Neural-network predictions for real and hypothetical materials.

formula & space group & system & method & remark & IP [eV] \\
\hline
RbMgBO$_{3}$ & No. 14 & (001) face & ML-r2SCAN meta-GGA & - & 4.18 \\
ZnMgSiO$_{4}$ & No. 62 & (010) face & ML-r2SCAN meta-GGA & - & 6.17 \\
GaMgF$_{5}$ & No. 71 & (011) face & ML-r2SCAN+rVV10 & - & 9.77 \\
Cs$_{2}$ZnZrS$_{4}$ & No. 70 & (011) face & ML-r2SCAN+rVV10 & - & 4.87 \\
Sb$_{2}$OSe$_{2}$ & No. 12 & (100) face & ML-r2SCAN+D4 & - & 5.31 \\
Ga$_{7}$AlSi$_{8}$O$_{28}$ & No. 1 & (100) face & ML-r2SCAN meta-GGA & - & 8.23 \\
MgHgO2 & I4/mcm & (112) surface & ML-r2SCAN meta-GGA & - & 5.94 \\
Ba$_{2}$Ti$_{3}$Nb$_{4}$O$_{18}$ & No. 14 & (10$\bar{3}$) face & ML-r2SCAN+U+rVV10 & - & 6.91 \\
oxonium nitrate & No. 161 & (01$\bar{1}$2) face & ML-r2SCAN meta-GGA & - & 7.79 \\
P$_{3}$S$_{2}$ & No. 12 & (114) face & ML-rev-vdW-DF2 & - & 5.78 \\
Cs$_{3}$YBi$_{2}$ & No. 72 & (121) face & ML-r2SCAN+rVV10 & - & 2.32 \\
Ga$_{6}$Ge$_{4}$O$_{15}$ & No. 143 & (2$\bar{1}$$\bar{1}$1) face & ML-r2SCAN meta-GGA & - & 6.35 \\
Cs$_{7}$YZn$_{3}$Te$_{6}$Se$_{4}$ & No. 217 & (211) face & ML-r2SCAN+rVV10 & - & 3.56 \\
NbTe$_{3}$Cl & No. 15 & (010) face & ML-r2SCAN+rVV10 & - & 4.89 \\
BiAlB2O6(10-14) slab & R-3c & - & ML-GGA-PBEsol & - & 6.54 \\
In$_{2}$GeO$_{2}$N$_{2}$ & No. 74 & (001) face & ML-r2SCAN+rVV10 & - & 5.82 \\
Ca$_{4}$PrYTa$_{2}$O$_{12}$ & No. 99 & (110) face & ML-r2SCAN meta-GGA & 4f levels left out & 5.47 \\
VAlSe$_{4}$ & No. 198 & (100) face & ML-r2SCAN meta-GGA & - & 5.96 \\
KCu$_{3}$S$_{2}$ & No. 166 & (0001) face & ML-r2SCAN+rVV10 & - & 2.66 \\
TlGd$_{3}$O$_{6}$ & No. 36 & (110) face & ML-r2SCAN meta-GGA & - & 5.37 \\
K$_{4}$Tl$_{3}$ScO$_{8}$ & No. 166 & (0001) face & ML-r2SCAN meta-GGA & - & 1.83 \\
Y$_{2}$IrO$_{6}$ & No. 19 & (001) face & ML-r2SCAN meta-GGA & - & 5.88 \\
Tc7(PO4)6 & P-1 & (001) surface & ML-r2SCAN meta-GGA & - & 5.60 \\
Mn$_{2}$P$_{7}$Br & No. 198 & (201) face & ML-r2SCAN meta-GGA & - & 5.35 \\
CaNiCoF$_{6}$ & No. 102 & (110) face & ML-r2SCAN+U & - & 6.25 \\
C$_{8}$H$_{6}$MoO$_{3}$ & No. 14 & (10$\bar{2}$) face & ML-r2SCAN+rVV10 & - & 5.47 \\
KAgTa$_{2}$C$_{4}$O$_{14}$ & No. 4 & (001) face & ML-r2SCAN meta-GGA & - & 6.53 \\
Li$_{3}$I$_{2}$Br & No. 36 & (010) face & ML-r2SCAN+rVV10 & - & 6.96 \\
calcium monosulfide & No. 194 & (10$\bar{1}$0) face & ML-r2SCAN+rVV10 & - & 5.07 \\
PrSmZn$_{2}$Sb$_{2}$O$_{2}$ & No. 14 & (120) face & ML-r2SCAN meta-GGA & 4f levels left out & 3.75 \\
double perovskite La$_{2}$CoPtO$_{6}$ & - & (102) face & ML-r2SCAN+U & - & 4.91 \\
TaH$_{25}$C$_{22}$SeO$_{11}$ & No. 44 & (011) face & ML-r2SCAN+rVV10 & - & 5.98 \\